Estimates from a network trained on simulations for real and hypothetical materials (not calculations):

Ag2CdGeSe4 (space group I-4), Ag vacancy | ML-r2SCAN with HSE06 band edges (remark: further charges may be stable) | transition level below conduction band (0/-1): 1.02 eV
triclinic PbLiRb2Br5 (space group P-1, No. 2) | ML-r2SCAN shifted to the HSE06 gap + SOC | refractive index at 589 nm: 1.93
pyrochlore Tc2Sm2O7 | ML-r2SCAN meta-GGA | highest phonon frequency: 740 cm-1
Rb2CaZn2Se4 (space group C2/m) | ML-r2SCAN+rVV10 | cohesive energy: 3.39 eV/atom
monoclinic ThCs4O4 (space group C2/m, No. 12) | ML-r2SCAN meta-GGA | volume: 28.0 Å³ per atom
orthorhombic InPtHf2 (space group Amm2, No. 38) | ML-r2SCAN meta-GGA | daylight through a 10 nm film: 26.1 %
tetragonal ZrMg12Ag3 (space group P4/mmm, No. 123) | ML-r2SCAN meta-GGA | interband ε2 (0.75 eV): 70
triclinic Sr2S3O8 (space group P-1, No. 2) | ML-r2SCAN meta-GGA | longitudinal sound speed: 4.21 km/s
orthorhombic Ga3AgMg2 (space group Pmm2, No. 25) | ML-r2SCAN meta-GGA | resistivity times mean free path: 10.7 ×10⁻¹⁶ Ω m²
hexagonal Ga2MnY6 (space group P-62m, No. 189) | ML-r2SCAN meta-GGA | resistivity times mean free path along best axis: 13.3 ×10⁻¹⁶ Ω m²
orthorhombic Al2AgCu2Y (space group Cmmm, No. 65) | ML-r2SCAN meta-GGA | permittivity at 633 nm (ε1): -2.9
tetragonal Ga2TeS2 (space group I41md, No. 109) | ML-DD-r2SCANH with spin-orbit coupling | excess of the least direct gap over the band gap by DD-r2SCANH: 0.065 eV